# Machine-learning estimates for materials that may not exist (not simulated directly)

[ML-DFT (r2SCAN)] BaYSr2Rh (P6_3/mmc, #194): L* = 75.6
[ML-DFT (r2SCAN)] Rh3PtGe2 (Pmc2_1, #26): L* = 78.8
[ML-DFT (r2SCAN)] CsCaCu3Pt (P1, #1): L* = 73.4
[ML-DFT (r2SCAN)] Ni4Ag2RhSe6 (Pmmm): L* = 75.8
[ML-r2SCAN+rVV10] LuMo4S10 (P2/m): L* = 67.9
[ML-DFT (r2SCAN)] Sr3Al8Ga4Ni3 (R-3m, #166): L* = 81.1
[ML-DFT (r2SCAN)] Mg20Zn9Ga6Au5 (P4/n, #85): L* = 90.5
[ML-DFT (r2SCAN)] GdV2Rh2 (I4/mmm, #139): L* = 78.3
[ML-DFT (r2SCAN)] AgAuIn6 (P-6m2, #187): L* = 94.6
[ML-DFT (r2SCAN)] CaPt2Cd4 (P4_2/mnm, #136): L* = 82.1
[ML-DFT (r2SCAN)] CaTi2Au10 (Fmmm, #69): L* = 78.6
[ML-DFT (r2SCAN)] Y3IrGa3Sn2 (P-62m, #189): L* = 76.3
[ML-DFT (r2SCAN)] Fe5GaB2 (I4/mcm, #140): L* = 77.7
[ML-DFT (r2SCAN)] Ta2Cu3Rh6S18 (Immm): L* = 70.3
[ML-DFT (r2SCAN)] LaZn6Pt2 (P-3m1, #164): L* = 84.4
[ML-DFT (r2SCAN)] CaTeGe4 (I-4m2, #119): L* = 78.1